Output of a DFT surrogate for known or invented materials (not first-principles results).

Q: What does ML-DFT (r2SCAN) give for Ta4OsMnInSi (Pmm2)?
A: The cohesion energy is 6.5 eV atom⁻¹.

Task: estimate the ML-DFT (r2SCAN) result for Ag₃YSb₃S₈ (R3̄m).
Answer: cohesion energy 3.5 eV atom⁻¹